{"formula": "Ca3Cr2ZrO9", "sg": "C2", "xc": "ML-r²SCAN+U", "elastic stiffness C11 [GPa]": 312}